README: all listed values are machine-learned estimates of what the stated method would give and should not be cited as calculations or measurements. Some random noise has been added.

For a system consisting of the 1NN complex of the Si-on-Te substitution with one Mn atom adsorbed on the sheet in monolayer MoTe2, the ML-predicted HSE06 pairing energy (isolated neutral defects minus neutral pair, positive if bound) is 1.4 eV.
The short answer is that the ML-predicted HSE06 complex binding energy (sum of the two neutral formation energies minus that of the neutral pair) for the nearest-neighbour configuration of a single Fe interstitial and one Al atom in an interstitial position in hexagonal La2O3 is 0.6 eV.
When a single S atom replacing O next to an extra Nb atom between lattice sites in SiO2 is treated with ML-predicted HSE06, the neutral complex binding energy is 0.5 eV.
The value we adopt for the ML-predicted HSE06 association energy (energy released on pairing, with all species neutral) of a pair of adjacent defects in Al2O3 (C2/m) comprising the Au_i defect and W on the Al sublattice is about 0.71 eV.
The ML-predicted HSE06 pair binding energy (neutral charge states, negative if unbound) for the nearest-neighbour configuration of a single C interstitial and vanadium at an interstitial site in wurtzite GaN is 3.2 eV.
The ML-predicted HSE06 result for the defect-defect binding energy of the Hf_i defect adjacent to the O interstitial in 3C-SiC (remark: all defects neutral) is 2.2 eV.
The table lists the ML-predicted HSE06 defect-pair binding energy (all species neutral, positive for attraction) for a defect pair in zinc-blende ZnS with an extra Cr atom between lattice sites next to Al at an interstitial site as 1.6 eV.
